A fitted model's guesses for known or invented materials (not simulated directly).

According to ML-r2SCAN+rVV10 shifted to the HSE06 gap, AsInS2 in P21/m has a refractive index extrapolated to infinite wavelength of 3.06.

According to ML-r2SCAN+rVV10 with HSE06 band edges, P-62m Pt2Ge(10-10) on I41/amd GdVO4(110) (remark: this method failed a lab check; 4f levels left out) has a φ_Bp of 3.88 eV.

At the ML-HSE06 level, a substitutional carbon impurity at the nitrogen site in magnesium tungsten nitride (Mg3WN4) in Pmn21 (remark: further charges may be stable) shows a (1−/0) charge transition level below the CBM of 3.11 eV.

According to ML-r2SCAN+rVV10 with HSE06 band edges, cubic ZnSe2(100) contacted by C49 HfGe2(021) (remark: this method failed a lab check) has a φ_Bp of 0.44 eV.

According to ML-r²SCAN, titanium nickel oxide (TiNi2O4) in P42/mbc has an IR intensity of the most intense mode of 1953 km/mol.

According to ML-r²SCAN, Ca3CuZn8 intermetallic in R3m has an Im(ε) at 633 nm of 19.5.

According to ML-r²SCAN, Sr7Sc9AlIn15 intermetallic in Cmmm has a reflectivity (450 nm) of 53.1 %.

At the ML-r2SCAN+rVV10 level, LaCo2P3 in C2/c shows a magnitude of the spin polarization at the Fermi level of 6.4 %.

At the ML-HSE06 level, CrO(SbO4) in P4/n shows a refr. index of 2.03.

At the ML-r²SCAN level, Li3PO4 in Pmn21 shows a highest Γ-point LO phonon wavenumber of 1126 cm-1.

According to ML-r²SCAN, magnesium rhodium silicide (Mg6Rh5Si) in Immm has a Debye temperature θ_D of 410 K.

According to ML-r²SCAN, Sr3La3AlSn2 intermetallic in Cmmm has a localized surface plasmon resonance quality factor −ε_1/ε_2 at 633 nm of 0.03.